Mn5 Si3 (I4/mcm) / ML-r2SCAN / bulk modulus: 129 GPa
Mg(0001) on Nb2O5(111) (B-type pentoxide structure) / ML-r²SCAN+rVV10 (remark: this method failed a lab check) / work of separation: 1.4 J/m²